Task: estimate the ML-r²SCAN+U+rVV10 result for C6H12MoO14As2 [P-1].
Answer: elastic modulus c66 13.0 GPa

Task: estimate the ML-r²SCAN result for Ti2Ta3Ge4 [P21/c, no. 14].
Answer: elastic modulus c66 105.1 GPa